Machine-learning estimates, not calculations

Calculations on Pm-3m ErMg(111) on Fd-3m LaMg2(100) with surrogate r2SCAN+rVV10 yield a work of separation W_sep of 1.98 J/m².